Calculated results with some random noise added

Task: estimate the approximate HSE06 result for the Al_Ge-Ga_Ge complex in germanium (remark: Al_Ge–Ga_Ge(0) may not be converged; Al_Ge–Ga_Ge(-1) may not be converged).
Answer: 0/-1 level relative to the VBM 0.75 eV

Task: estimate the approximate HSE06 result for interstitial H in wurtzite AlN.
Answer: +1/-1 ionization level above the VBM 3.21 eV

Q: What does approximate HSE06 give for a missing O atom in wurtzite BeO?
A: The ε(+1/0) above the valence band maximum is 4.7 eV.

Task: estimate the approximate HSE06 result for an In_Ga substitution beside Fe at a Ga site in β-Ga2O3.
Answer: transition level for +1/0 relative to the VBM 0.81 eV

Task: estimate the approximate HSE06 result for a nearest-neighbor pair of Hf substituting for Zr and Ca at a Zr site in m-ZrO2 (remark: the host may rearrange around Ca_Zr–Hf_Zr(0)).
Answer: transition level above valence band (0/-2) 0.84 eV

Q: What does approximate HSE06 give for the La-on-Hf substitution in the first coordination shell of a single Ti atom replacing Hf in hafnon, HfSiO4?
A: The transition level above valence band (-2/-3) is 6.93 eV.

Q: What does approximate HSE06 give for C on Al's site next to F on O's site in α-Al2O3 (remark: C_Al–F_O(-3) has rearranged away from the named sites; C_Al–F_O(-4) can rearrange into a lower defect; C_Al–F_O(-4) has rearranged away from the named sites; C_Al–F_O(-4) may not be converged; C_Al–F_O can rearrange into a lower defect)?
A: The ε(-3/-4) above the valence band maximum is 6.9 eV.

Q: What does approximate HSE06 give for N on O's site next to Sn on Hf's site in monoclinic HfO2 (remark: some electrons of N_O–Sn_Hf(-3) may be the host's own)?
A: The E(-1/-3) − E_VBM is 5.27 eV.

Task: estimate the approximate HSE06 result for the nearest-neighbour pair of the B-on-Ga substitution and an extra N atom between lattice sites in wurtzite GaN.
Answer: ε(+3/+2) referenced to the valence band edge 0.59 eV

Task: estimate the approximate HSE06 result for Y on Ca's site in fluorite CaF2 (remark: the host may rearrange around Y_Ca(-1)).
Answer: +1/-1 level relative to the VBM 8.61 eV

Task: estimate the approximate HSE06 result for a single Li atom replacing Zn next to a vacant Zn site in wurtzite ZnO in P63mc.
Answer: transition level above valence band (0/-1) 0.59 eV

Q: What does approximate HSE06 give for the Mg_Si substitutional defect immediately neighbouring S occupying one O site in α-quartz SiO2 in P3221 (remark: Mg_Si–S_O(+3) has rearranged away from the named sites; Mg_Si–S_O(+3) may not be converged; the host may rearrange around Mg_Si–S_O(+3))?
A: The thermodynamic charge transition level (+3/+2) from the valence band is 1.02 eV.

Task: estimate the approximate HSE06 result for Nb on W's site next to a vacancy of W in bulk 2H-WSe2 (remark: at or just beyond a band edge in HSE06).
Answer: transition level for +1/0 relative to the VBM 0.28 eV

Task: estimate the approximate HSE06 result for F on O's site next to a vacancy of O in zircon, ZrSiO4.
Answer: +3/+1 level relative to the VBM 2.71 eV

Task: estimate the approximate HSE06 result for the nearest-neighbour configuration of a single Li atom replacing Zn and a single Li atom replacing Zn in zinc-blende ZnSe.
Answer: transition level above valence band (0/-2) 0.53 eV

Task: estimate the approximate HSE06 result for an empty Y lattice site adjacent to the O monovacancy in cubic Y2O3 in Ia-3.
Answer: transition level above valence band (-1/-2) 4.3 eV